# Learned estimates of DFT results for materials that may not exist (not first-principles results)

At the ML-r2SCAN+rVV10 with HSE06 band edges level, cubic GeTe(100) grown on BiF3(010) shows a VBM of the film relative to the substrate of 4.91 eV.
According to ML-HSE06 hybrid DFT, Na4Cd2ClF7 in P21/c, monoclinic has an electronic dielectric constant of 2.17.
At the ML-r2SCAN meta-GGA level, Pd2PtS in P4332 shows an estimated band gap Eg of 0.00 eV.
According to ML-r2SCAN+rVV10 with HSE06 band edges, Pnma CaSnO3(010) on F-43m CdSe(100) has a VBM of the film relative to the substrate of -1.78 eV.
At the ML-r2SCAN+U level, an AgMgZnF6(001) slab in C2/c, monoclinic shows an E_surf of 0.60 J/m2.
According to an ML model of the study of adsorption in HSE06 (starting from r2SCAN's structures), a Pd8Si2Sb(51-1) slab in C2/m, monoclinic has a ΔE_F* (HSE06) of -0.30 eV.
At the ML-r2SCAN+rVV10 level, amorphous Se-Ge-Sb (26 at.% Ge and 25 at.% Sb, balance Se) (remark: a learned potential made the glass) shows an E_form of -0.11 eV atom⁻¹.
According to ML-HSE06 hybrid DFT, a Co2SiRh2O7(100) slab in P1, triclinic (from the bulk band edges) has a VBM depth below vacuum of 6.11 eV.
According to ML-r2SCAN meta-GGA, Ca2InSbO6 in C2/m, monoclinic has a mh* of 2.10 mₑ.
At the ML-r2SCAN+rVV10 level, YBi4S7 in R-3m, rhombohedral shows a plasma energy of 2.21 eV.
At the ML-r2SCAN meta-GGA level, In15Ge5Ir24Pd36 in I222 shows a bulk modulus B of 197 GPa.
At the ML-r2SCAN+rVV10 level, amorphous Si-Ge-La-O (cation ratio Si:Ge:La = 82:13:5) (remark: a learned potential made the glass) shows an E_form of -2.85 eV atom⁻¹.
At the ML-r2SCAN+rVV10 level, Hf3NiTe3Os3 in F-43m shows an enthalpy of formation of -0.38 eV atom⁻¹.
According to ML-HSE06 hybrid DFT, Sr4Y2NbVO12 in Fm-3m, cubic has an electronic dielectric constant of 4.36.
At the ML-r2SCAN meta-GGA level, LaV10NiPd in C222 shows a plasma energy of 2.55 eV.
According to ML-r2SCAN+U+rVV10, Tl2Ni(F2Nb2O7)2·2H2O in P-1, triclinic has a me* of 4.8 mₑ.